Formula; Space group; Method; Energy separation to the next valence band of the same spin [eV]
K₄PaMo₃HO₁₃; P-3m1, No. 164; ML-r²SCAN; 0.01
Te14H6CaCuP2O8; P21/c; ML-r2SCAN+rVV10; 0.02
Ni₃PoO₆; R3, No. 146; ML-r2SCAN+U; 0.02
Mg₂CrNb₂O₈; C2/c, No. 15; ML-r2SCAN+U; 0.24
Ca₄Ga₃BiMoSe₁₀O₃; P-1, No. 2; ML-r2SCAN+U; 0.03
Y₄Mg₃NiSnS₁₁; P-1, No. 2; ML-r²SCAN; 0.46
Ca₂Cu(HSeO₃)₂(SeO₃)₂; P-1, No. 2; ML-r²SCAN; 0.27
NaLi₃CrP₃H₈; P-3m1, No. 164; ML-r²SCAN; 0.04
CsRb₃Cu₂P₂; Pm, No. 6; ML-r2SCAN+rVV10; 0.35
AgNpCl₆; C2/m, No. 12; ML-r2SCAN+rVV10; 0.18
Rb₂ZnNiF₆; Fm-3m, No. 225; ML-r2SCAN+U; 0.01
Cs₃GdF₆; C2/m, No. 12; ML-r2SCAN+U; 0.01
CoVO₄; P-1, No. 2; ML-r2SCAN+U; 0.02
LaTlUCl₆; P-31c, No. 163; ML-r2SCAN+U; 0.00
Sr₂InMoO₆; I4/mmm, No. 139; ML-r2SCAN+U; 1.68
Sc₃CrV₂(PO₄)₆; P1, No. 1; ML-r2SCAN+U; 0.06